At the ML-r²SCAN level, SbAl/a-HfO2 (remark: a learned potential made the glass) shows a unrelaxed work of separation of 1.86 J/m². According to ML-r2SCAN, quasi-harmonic to first order, K3Cd2Si4BiO11 in Pm-3m has a mean linear thermal expansion at 300 K by r2SCAN of 9.5 10⁻⁶/K. According to ML-HSE06, the (011) surface of Ra3Sr3Ta4Nb2O21 in P21 (from the bulk band edges) has an ionization potential of 6.60 eV. At the ML-r2SCAN+rVV10 with HSE06 band edges level, the emplectite BiCuS2(001)/monoclinic ScTaO4(110) heterointerface shows a valence offset (film less substrate) of 2.46 eV. At the ML-r²SCAN level, Na2BiAsSe4 in P2/m shows an electron effective mass of 0.214 m_e. According to ML-r2SCAN+rVV10, amorphous B46Si36Ti9Sr9 oxide (remark: a learned potential made the glass) has a density of 2.47 g/cm³. According to ML-r2SCAN with hybrid band edges, amorphous Y0.7Ti0.3O1.65 on Si (remark: a learned potential made the glass; this method failed a lab check) has an electron barrier of 1.26 eV. According to ML-r2SCAN with HSE06 band edges, La at the Ca position in Ca3(PO4)2 (TCP) in R-3m (defect formation energy minimized over growth conditions) (remark: further charges may be stable) has a formation energy with Fermi level in mid gap of 0.19 eV.